Estimates, from a fitted model

For each compound: ML-estimated stiffness coefficient C12 [gigapascals]; ML-estimated average atomic volume [Å³]; ML-estimated ΔH_f [eV/at.]; ML-estimated highest phonon frequency ω_max [cm⁻¹]
CuSb4 is 35.8, 27.5, 0.01, 177
NiAg is 99, 13.91, 0.15, 234
Fe0.87Mn0.13 is 105, 12.06, 0.00, 314
KSrF3 is 21.8, 18.83, -3.69, 340
MgCdS2 is 49.2, 23.6, -1.21, 348
IrSi2 is 163, 15.04, -0.50, 348
Zn2Si is 47.4, 17.36, -0.06, 263
Fe0.88Zr0.12 is 90, 13.10, -0.10, 327
Cs3BaIBr5Cl is 8.4, 41.3, -1.94, 188
LiBrCl2 is 9.2, 24.5, -1.08, 407
Al19.082Ge1.218V2 is 61, 16.33, -0.14, 391
AlBrO is 33.6, 18.42, -2.54, 847
Fe0.8Mn0.2 is 111, 12.05, 0.01, 295
La2H3 is 39.0, 16.85, -0.67, 886
Be3InSb3 is 37.3, 21.7, -0.02, 470
Tl2Mn0.05Ba0.95Cr2O8 is 53, 16.38, -1.95, 908